Estimated by a model fitted to DFT

α-Pt2Si (100)/orthorhombic SrZrO3 (001); ML-r²SCAN+rVV10 (remark: this method failed a lab check: work of separation); W_sep: 1.37 J/m2
cubic SrTl (100)/cubic ScPd3 (100); ML-r²SCAN+rVV10; W_sep: 2.89 J/m2
hexagonal NbN (10-10)/monoclinic TaSb2 (20-1); ML-r²SCAN+rVV10; W_sep: 1.07 J/m2
rock-salt PaAs (100)/rhombohedral TlErS2 (0001); ML-r²SCAN+rVV10 (remark: this method failed a lab check: work of separation); W_sep: 0.47 J/m2
Pbcn Mo2C(101) on Fm-3m HgF2(111); ML-r²SCAN+rVV10 (remark: this method failed a lab check: work of separation); W_sep: 3.82 J/m2
tetragonal HfH2 (101)/defect chalcopyrite ZnAl2Te4 (100); ML-r²SCAN+rVV10 (remark: this method failed a lab check: work of separation); W_sep: 0.63 J/m2
cubic Co2MnSi (111)/rhombohedral Al4C3 (0001); ML-r²SCAN+rVV10 (remark: this method failed a lab check: work of separation); W_sep: 2.22 J/m2
interface between Ru (0001) and TiO2 (001) (brookite structure); ML-r²SCAN+rVV10 (remark: this method failed a lab check: a work of adhesion's change between two substrates); W_sep: 1.53 J/m2
C49 ZrSi2 (021)/B27-TiB (001); ML-r²SCAN+rVV10; W_sep: 3.43 J/m2
P6/mmm TaB2(10-12) on Cmcm ScSi(010); ML-r²SCAN+rVV10; W_sep: 2.64 J/m2
cubic SrPd2 (111)/tetragonal Mo5Si3 (110); ML-r²SCAN+rVV10; W_sep: 2.53 J/m2
interface between La (111) and Si-terminated RuSi (111) (caesium chloride structure); ML-r²SCAN+rVV10 (remark: this method has passed no lab check, and failed one on pairs that react); W_sep: 3.38 J/m2
interface between Ni (001) and MoO2 (100) (tugarinovite structure); ML-r²SCAN+rVV10 (remark: this method has passed no lab check, and failed one on pairs that react); W_sep: 2.3 J/m2
cubic FeNi3 (111)/orthorhombic TiGe2 (001); ML-r²SCAN+rVV10; W_sep: 3.86 J/m2
cubic HoTe (100)/monoclinic ZnWO4 (010); ML-r²SCAN+rVV10 (remark: this method failed a lab check: work of separation); W_sep: 0.93 J/m2
hexagonal Nb3S4 (10-10)/α-V3S (101); ML-r²SCAN+rVV10; W_sep: 2.08 J/m2